Estimates from a network trained on simulations for possibly hypothetical materials (not first-principles results):

| Compound | Symmetry | System | Theory | Remark | Result |
|---|---|---|---|---|---|
| Y4O4Se3 | Amm2, no. 38 | - | ML-HSE06 | - | predicted band gap 1.92 eV |
| trigonal TiSe2(0001) contact to hexagonal WSe2(0001) | - | - | ML-r2SCAN+rVV10 with HSE06 band edges | this method failed a lab check | electron barrier 1.39 eV |
| ZrFe6CuNi2GeP5 | I-4m2, no. 119 | - | ML-r2SCAN+rVV10 | - | shear modulus 88 GPa |
| MnYF5 | C2/c, no. 15 | - | ML-r2SCAN+U | - | hole mass 13.5 m_e |
| CsTlSiS3 | P-1, no. 2 | (11-2)-oriented surface | ML-r2SCAN+rVV10 | - | ionization energy 4.97 eV |
| ordered In0.5Ga1.5NiS4 | P3c1, no. 158 | - | ML-HSE06 | - | electronic permittivity 6.31 |
| Rb2LiBe2H7 | P-42_1m, no. 113 | - | ML-r2SCAN | - | hole mass 2.88 m_e |
| SrMg2ZrScSi2 | P4/nmm, no. 129 | zirconium–scandium anti-site defect pair, charge: 0 | ML-r2SCAN | - | energy to exchange two nearby atoms 0.21 eV |